Machine-learning estimates, not calculations

crystal & functional & remark & work of separation per unit area [J m-2] \\
\hline
Li$_{2}$ZrF$_{6}$(10-10) deposited on Bi$_{12}$GeO$_{20}$(110) & surrogate r2SCAN+rVV10 & - & 0.4 \\
PrCd(100) deposited on Bi$_{2}$TeO$_{5}$(100) & surrogate r2SCAN+rVV10 & this method failed a lab check: work of separation & 3.56 \\
Pnma IrSi(101) on Pmmn Cu3Al(001) & surrogate r2SCAN+rVV10 & - & 3.18 \\
ZrTe$_{3}$(10-1) deposited on Pd$_{3}$B(001) & surrogate r2SCAN+rVV10 & - & 1.57 \\
Sm$_{2}$O$_{2}$Te(103) deposited on InP(110) & surrogate r2SCAN+rVV10 & - & 0.72 \\
HoTl(110) deposited on MgH$_{2}$(110) & surrogate r2SCAN+rVV10 & this method failed a lab check: work of separation & 1.15 \\
V$_{8}$N(100) deposited on RbDyO$_{2}$(0001) & surrogate r2SCAN+rVV10 & this method failed a lab check: work of separation & 0.52 \\
YMg(100) deposited on 1T'-MoTe$_{2}$(001) & surrogate r2SCAN+rVV10 & - & 1.75 \\
Nb(111) deposited on BaCu$_{2}$Se$_{2}$(001) & surrogate r2SCAN+rVV10 & this method failed a lab check: work of separation & 3.27 \\
Pt$_{2}$Si(112) deposited on Ta$_{4}$AlC$_{3}$(0001) & surrogate r2SCAN+rVV10 & - & 4.38 \\
Fm-3m HoAs(100) on R-3m RbLuSe2(11-20) & surrogate r2SCAN+rVV10 & this method failed a lab check: work of separation & 0.68 \\
P-43m Cu3VSe4(100) on I-42m Cu2ZnGeSe4(001) & surrogate r2SCAN+rVV10 & - & 0.96 \\